Rough figures, taken from calculations and perturbed at random.

With approximate r2SCAN with HSE06 band edges, the φBn for LaPd5 on InGaP2(001) (remark: this method failed its lab check) is 0.5 eV.
The approximate r2SCAN+rVV10 with HSE06 band edges functional places the φBn for a fcc Rh(100)/scheelite-type CaZnF4(001) Schottky contact (remark: this method failed a lab check: a barrier's change between two metals on one substrate) at about 3.0 eV.
[approximate r2SCAN+rVV10 with HSE06 band edges] The φBn for a cubic ZrMo2(100)/tetragonal Sr2TiO4(001) Schottky contact (remark: this method failed a lab check: a barrier's change between two metals on one substrate) is about 0.32 eV.
If you need the φBn for ZrNi2Si2 on AlN(10-10) (remark: this method failed its lab check), approximate r2SCAN with HSE06 band edges gives about 2.32 eV.
For an orthorhombic TiSi(110)/skutterudite CoSb3(110) Schottky contact (remark: this method failed a lab check: a barrier's change between two metals on one substrate), the φBn at the approximate r2SCAN+rVV10 with HSE06 band edges level of theory is about 0.28 eV.
Note on R-3m LiPb(10-11) on C2/m Lu2Si2O7(110) (remark: this method failed a lab check: a barrier's change between two metals on one substrate): φBn with approximate r2SCAN+rVV10 with HSE06 band edges is 1.3 eV.
With the approximate r2SCAN+rVV10 with HSE06 band edges functional, the φBn for a cubic LaZn(110)/tetragonal PbTiO3(100) Schottky contact (remark: this method failed a lab check: a barrier's change between two metals on one substrate) works out to -0.01 eV.
Next is ScPt3 on 3C-SiC(110) (remark: this method failed its lab check), where approximate r2SCAN with HSE06 band edges puts the φBn at about 0.46 eV.
We consider ZrB12 on SiGe(110) (remark: this method failed its lab check), for which the approximate r2SCAN with HSE06 band edges φBn is about 0.68 eV.
Next is Re(0001) on MgO(110) (rock salt structure), where approximate r2SCAN+rVV10 with HSE06 band edges puts the φBn at 3.1 eV.
